crystal & space group & functional & remark & result \\
\hline
Y–Zr–Nb–O glass (21.3 at.% Y, 9.7 at.% Zr, 5 at.% Nb and 64 at.% O) & - & ML-r2SCAN+rVV10 & a learned potential made the glass & elastic modulus 119 GPa \\
La₂BiCuS₅ & No. 147 & an ML model of an optimally tuned hybrid with spin-orbit coupling & - & predicted Eg 1.81 eV \\